Machine-learning estimates, not calculations

Crystal	Functional	Remark	Separation work [J/m²]
P6/mmm LaZn5(0001) deposited on R-3m Ge4As2Te7(0001)	ML-predicted r2SCAN+rVV10	this method failed a lab check: work of separation	1.05
P4/nmm ZrSiS(001) on P4/mmm K2PtCl4(001)	ML-predicted r2SCAN+rVV10	this method failed a lab check: work of separation	0.18
C2/m Pt3Si(10-1) deposited on P21/c La2Si2O7(011)	ML-predicted r2SCAN+rVV10	this method failed a lab check: work of separation	0.96
Pm-3n Mo3Si(110) deposited on P-6m2 TaN(10-10)	ML-predicted r2SCAN+rVV10	-	3.28
Pnnm InS(010) deposited on I-42d AgInSe2(110)	ML-predicted r2SCAN+rVV10	-	0.62
P63/mmc C(0001) deposited on I4/mcm Co2B(211)	ML-predicted r2SCAN+rVV10	-	0.25
Im-3m W(111) on P-3m1 CaMg2As2(10-11)	ML-predicted r2SCAN+rVV10	this method failed a lab check: work of separation	2.08
P42/mnm IrO2(101) deposited on Pnma PtSi(011)	ML-predicted r2SCAN+rVV10	-	2.9